Estimates for ideal, clean interfaces

ML-estimated r2SCAN+rVV10 run on I4/mmm In(001) on R-3m TlBiS2(10-11) (remark: this method failed a lab check: work of separation) finished: work per unit area to separate the interface into two free surfaces = 0.6 J/m²
ML-estimated r2SCAN+rVV10 run on α-V3S(110)/tetragonal CoPt(100) interface finished: work per unit area to separate the interface into two free surfaces = 3.9 J/m²
ML-estimated r2SCAN+rVV10 run on ε-Cu15Si4(100)/cubic LaSe(100) interface finished: work per unit area to separate the interface into two free surfaces = 1.8 J/m²
ML-estimated r2SCAN+rVV10 run on hexagonal Zr5Si3(10-10)/rhombohedral KSmS2(10-14) interface (remark: this method failed a lab check: work of separation) finished: work per unit area to separate the interface into two free surfaces = 1.5 J/m²
ML-estimated r2SCAN+rVV10 run on P4/mmm FePt(101) on Pm-3m RbHgF3(110) (remark: this method failed a lab check: work of separation) finished: work per unit area to separate the interface into two free surfaces = 1.4 J/m²
ML-estimated r2SCAN+rVV10 run on tetragonal Sn(101)/tetragonal Bi2O2Te(101) interface (remark: this method failed a lab check: work of separation) finished: work per unit area to separate the interface into two free surfaces = 0.6 J/m²
ML-estimated r2SCAN+rVV10 run on hexagonal Ta2AlC(0001)/cubic TbNiSb(100) interface (remark: this method failed a lab check: work of separation) finished: work per unit area to separate the interface into two free surfaces = 3.2 J/m²
ML-estimated r2SCAN+rVV10 run on Ba(110) on YB6(111) (calcium hexaboride type) (remark: this method has passed no lab check, and failed one on pairs that react) finished: reversible work per unit area to separate the interface into two free surfaces = 1.3 J/m²